| Formula | Space group | Case | Method | Remark | Result |
|---|---|---|---|---|---|
| Li4Sn | I4/m, tetragonal | - | ML-r2SCAN+rVV10 | - | bulk modulus K 27.4 GPa |
| Ba8Sc10O27 | R-3, rhombohedral | - | ML-r²SCAN | - | enthalpy of formation -3.20 eV per atom |
| glassy TiO2-doped SiO2 (21 mol% TiO2) | - | - | ML-HSE06 | a learned potential made the glass | predicted bandgap with tail states 5.10 eV |
| cadmium selenide (0001) covered by TiAl2 | - | - | ML-r²SCAN | - | interface energy 0.46 J/m2 |
| C6H4AlO2Br | C2/c, monoclinic | - | ML-r2SCAN+rVV10 | - | shear elastic modulus 5.7 GPa |
| Ba4Ga2TiTeSe12 | R-3m | - | ML-HSEsol | - | predicted bandgap energy 0.53 eV |
| Sc2Zn3 | Fdd2, orthorhombic | - | ML-r²SCAN | - | free-carrier plasma frequency 2.94 eV |
| amorphous La55Si42Ti3 oxide | - | - | ML-r²SCAN | a learned potential made the glass | energy of formation -3.43 eV per atom |
| face-centered cubic gold(100) covered by rhombohedral RbDyO2(10-14) | - | - | ML-r2SCAN+rVV10 | this method failed a lab check | work of interfacial separation 0.95 J/m2 |
| Ba16Cd8SeS2O21 | P-4, tetragonal | cadmium interstitial migration, ion charge: 2, path: the easiest | ML-HSE06 on a learned potential's paths | - | Em 0.56 eV |
| Ca2CrF6 | P42/mnm, tetragonal | - | ML-HSE06 | - | clamped-ion dielectric permittivity ε(∞) 2.02 |
| MgNb3O8 | Cm, monoclinic | niobium vacancy (v_Nb) diffusion, ion charge: 2, path: the easiest | ML-r2SCAN on a learned potential's paths | - | Em 1.84 eV |
| TiAg2CrS4 | C2/m | - | ML-r²SCAN | - | valence-band hole effective mass 1.26 m0 |
| BaLa6MnSO9 | P1, triclinic | v_S^{×}, S-rich growth conditions | ML-r²SCAN | - | formation energy 5.05 eV |
| glassy Al2O3-SiO2-La2O3 (molar ratio 65.5:31.9:2.5) | - | - | ML-r2SCAN+rVV10 | a learned potential made the glass | formation energy E_f -3.18 eV per atom |
| CaRu6SiAs3 | P-6m2 | - | ML-r²SCAN | - | shear elastic modulus 99 GPa |